Estimated by a model fitted to DFT

TiGe2(111)/KI(100) junction; estimated r2SCAN+rVV10 (remark: this method failed a lab check: work of separation); work of separation 0.3 J/m²
MoP(10-10)/RhSi(100) junction; estimated r2SCAN+rVV10; work of separation 2.5 J/m²
Pmmn CuTe(001) on Pnma BaSi2O5(100); estimated r2SCAN+rVV10 (remark: this method failed a lab check: work of separation); work of separation 0.2 J/m²
V3S(110)/BaTe(100) junction; estimated r2SCAN+rVV10 (remark: this method failed a lab check: work of separation); work of separation 0.9 J/m²
YSi(010)/TaO2(100) junction; estimated r2SCAN+rVV10; work of separation 1.5 J/m²
LaTe(100)/K(100) junction; estimated r2SCAN+rVV10; work of separation 0.3 J/m²
P43212 Cu2S(100) on Cmc21 ZrGeTe4(010); estimated r2SCAN+rVV10; work of separation 0.7 J/m²
TaSe3(10-1)/LiI(110) junction; estimated r2SCAN+rVV10 (remark: this method failed a lab check: work of separation); work of separation 0.2 J/m²
TaB2(10-11)/TiC(100) junction; estimated r2SCAN+rVV10; work of separation 2.4 J/m²
NiGe(101)/ScSi(010) junction; estimated r2SCAN+rVV10; work of separation 2.8 J/m²
TiRe(100)/Ti2GaN(0001) junction; estimated r2SCAN+rVV10; work of separation 5.6 J/m²
Li(110)/ZrS3(001) junction; estimated r2SCAN+rVV10 (remark: this method failed a lab check: work of separation); work of separation 2 J/m²